Estimates, from a fitted model

For each compound: ML-estimated band gap [eV]; ML-estimated static dielectric constant; ML-estimated thermal conductivity [W m⁻¹ K⁻¹]; ML-estimated Debye temperature [K]; ML-estimated bulk modulus B [GPa]
diboron triselenide 2.29 6.3 8.7 204 18.3
Sr$_{4}$Bi$_{6}$O$_{13}$ 2.77 25 1.30 234 45.7
Ge$_{0.14}$Pb$_{0.86}$Se 0.25 210 0.92 168 48.6
La$_{1.63}$Bi$_{0.37}$S$_{3}$ 1.72 28 0.85 274 68
Au$_{2}$CN$_{2}$Cl$_{2}$ 2.84 6.7 1.27 122 16.5
Ti$_{2}$Cu$_{0.94}$Pb$_{0.06}$O$_{6}$ 1.82 46 4.72 578 166
CaTlAsO4 3.93 14 1.67 285 49.5
NaInSe$_{0.24}$S$_{1.76}$ 2.83 15 1.24 279 44.6
Na2Nb3.8Ta0.2Se4O19 3.59 27 1.55 354 46.3
CuGa$_{0.41}$In$_{0.59}$Te$_{2}$ 1.12 12 3.54 208 45.9
RbB$_{3}$P$_{2}$S$_{10}$ (space group I4$_{1}$/a) 3.47 6.8 1.74 233 15.8
Al$_{0.99}$Zn$_{0.01}$Sb$_{0.99}$Te$_{0.01}$ 1.66 12 26.7 288 57
SiPdSe4 1.27 11 5.8 179 24.5
Mn$_{2}$SO 2.76 15 3.99 336 83
Li$_{0.75}$K$_{0.25}$Br 7.10 8 1.32 214 20.3
LiTe 1.10 14 2.28 195 22.7